Q: What does ML-r2SCAN+rVV10 give for amorphous tin-germanium-antimony-selenium (15 at.% Sn, 21 at.% Ge, 24 at.% Sb and 40 at.% Se) (remark: a learned potential made the glass)?
A: The density is 5.45 g/cm³.

Task: estimate the ML-r2SCAN+rVV10 result for amorphous Al57Si28Nb15 oxide (remark: a learned potential made the glass).
Answer: density 3.16 g/cm³

Task: estimate the ML-r2SCAN+rVV10 result for a-Na25.3Ge20.7O54 (remark: a learned potential made the glass).
Answer: density 3.58 g/cm³

Q: What does ML-r2SCAN+rVV10 give for a-Hf27.5Zr3Si1.3Ta1.3O66.9 (remark: a learned potential made the glass)?
A: The density is 8.84 g/cm³.

Task: estimate the ML-r2SCAN+rVV10 result for a-IGTO (Sn:In:Ga = 47:35:18) (remark: a learned potential made the glass).
Answer: density 6.52 g/cm³

Q: What does ML-r2SCAN+rVV10 give for a-Y21Ti9.2Al8O61.8 (remark: a learned potential made the glass)?
A: The density is 4.57 g/cm³.

Task: estimate the ML-r2SCAN+rVV10 result for amorphous As45Sb11Se44 (remark: a learned potential made the glass).
Answer: density 4.72 g/cm³

Task: estimate the ML-DFT-r2SCAN result for iron-aluminum-gallium amorphous alloy (77 at.% Fe, 19 at.% Al and 4 at.% Ga) (remark: a learned potential made the glass).
Answer: density 6.76 g/cm³

Task: estimate the ML-r2SCAN+rVV10 result for a-In23.9Hf10.8Sn2.6O62.7 (remark: a learned potential made the glass).
Answer: density 7.63 g/cm³

Task: estimate the ML-r2SCAN+rVV10 result for amorphous tantalum-tellurium-selenium (15 at.% Ta, 12 at.% Te and 73 at.% Se) (remark: a learned potential made the glass).
Answer: density 5.28 g/cm³

Task: estimate the ML-DFT-r2SCAN result for cobalt-tantalum-silicon amorphous alloy (86 at.% Co, 11 at.% Ta and 3 at.% Si) (remark: a learned potential made the glass).
Answer: density 10.22 g/cm³

Q: What does ML-r2SCAN+rVV10 give for amorphous gallium-germanium-tellurium (17 at.% Ga, 34 at.% Ge and 49 at.% Te) (remark: a learned potential made the glass)?
A: The density is 5.40 g/cm³.

Task: estimate the ML-DFT-r2SCAN result for amorphous Fe64Co12Sc16Si8 (remark: a learned potential made the glass).
Answer: density 6.44 g/cm³

Q: What does ML-r2SCAN+rVV10 give for amorphous tin-germanium-selenium (13 at.% Sn, 61 at.% Ge and 26 at.% Se) (remark: a learned potential made the glass)?
A: The density is 5.29 g/cm³.

Q: What does ML-r2SCAN+rVV10 give for a-Si21.2Ta9.6Ca3.4O57.9N7.9 (remark: a learned potential made the glass)?
A: The density is 4.18 g/cm³.

Task: estimate the ML-r2SCAN+rVV10 result for a-Si17.3B11.6Y11.2O41.9N18 (remark: a learned potential made the glass).
Answer: density 3.37 g/cm³

Task: estimate the ML-r2SCAN+rVV10 result for a-In16.6Sn11.3Al9.8O62.3 (remark: a learned potential made the glass).
Answer: density 6.01 g/cm³

Task: estimate the ML-DFT-r2SCAN result for titanium-tungsten-aluminum amorphous alloy (63 at.% Ti, 24 at.% W and 13 at.% Al) (remark: a learned potential made the glass).
Answer: density 7.73 g/cm³

Q: What does ML-r2SCAN+rVV10 give for a-Ta16.5Hf12.2Si1.8O69.4 (remark: a learned potential made the glass)?
A: The density is 7.93 g/cm³.

Q: What does ML-r2SCAN+rVV10 give for amorphous Hf73Zr13Ta11La3 oxide (remark: a learned potential made the glass)?
A: The density is 8.75 g/cm³.

Task: estimate the ML-r2SCAN+rVV10 result for a-Ga22.8Y17.2O60 (remark: a learned potential made the glass).
Answer: density 5.19 g/cm³

Task: estimate the ML-r2SCAN+rVV10 result for amorphous Si64K36 oxide (remark: a learned potential made the glass).
Answer: density 2.28 g/cm³

Q: What does ML-r2SCAN+rVV10 give for amorphous Fe60Ge35W5 oxide (remark: a learned potential made the glass)?
A: The density is 4.79 g/cm³.

Q: What does ML-r2SCAN+rVV10 give for amorphous arsenic-tellurium (58 at.% As and 42 at.% Te) (remark: a learned potential made the glass)?
A: The density is 5.27 g/cm³.

Q: What does ML-r2SCAN+rVV10 give for amorphous Ni63Hf37 oxide (remark: a learned potential made the glass)?
A: The density is 7.80 g/cm³.

Q: What does ML-DFT-r2SCAN give for iron-tungsten-silicon amorphous alloy (56 at.% Fe, 32 at.% W and 12 at.% Si) (remark: a learned potential made the glass)?
A: The density is 11.89 g/cm³.

Q: What does ML-r2SCAN+rVV10 give for indium-germanium amorphous alloy (79 at.% In and 21 at.% Ge) (remark: a learned potential made the glass)?
A: The density is 6.46 g/cm³.

Task: estimate the ML-r2SCAN+rVV10 result for a-Lu40.8B3.5O34N21.7 (remark: a learned potential made the glass).
Answer: density 9.24 g/cm³

Q: What does ML-r2SCAN+rVV10 give for a-Si24.5B11.5O59.5N4.5 (remark: a learned potential made the glass)?
A: The density is 2.13 g/cm³.

Q: What does ML-r2SCAN+rVV10 give for a-Si<sub>0.76</sub>Ba<sub>0.24</sub>O<sub>x</sub>N<sub>y</sub> (N/(N+O) = 0.25) (remark: a learned potential made the glass)?
A: The density is 3.44 g/cm³.

Q: What does ML-DFT-r2SCAN give for iron-gallium-boron amorphous alloy (68 at.% Fe, 16 at.% Ga and 16 at.% B) (remark: a learned potential made the glass)?
A: The density is 7.46 g/cm³.

Task: estimate the ML-r2SCAN+rVV10 result for amorphous arsenic-antimony-selenium (25 at.% As, 63 at.% Sb and 12 at.% Se) (remark: a learned potential made the glass).
Answer: density 5.82 g/cm³